Surrogate-model predictions

crystal; space group; case; method; remark; result
hexagonal La2O3; P-3m1; As on O's site next to Ge on La's site; surrogate HSE06; shallow levels aren't counted; +2/0 ionization level above the VBM 2.39 eV
HfO2; Pca21; nearest-neighbour pair of the Cr_i defect and interstitial C; ML-predicted HSE06; -; fixed-charge binding energy for C_i(-2) + Cr_i(-2) → C_i–Cr_i(-4) 0.36 eV
α-GaN; -; substitutional manganese on the gallium sublattice beside an iron atom occupying a gallium site; estimated HSE06; -; binding energy at E_F = the conduction band's bottom -0.22 eV
Al2O3; C2/m; Sr migration by the vacancy mechanism, θ-phase, on Al's site, paired with a vacancy of Al, charge -4; estimated r2SCAN; -; migration barrier 2.83 eV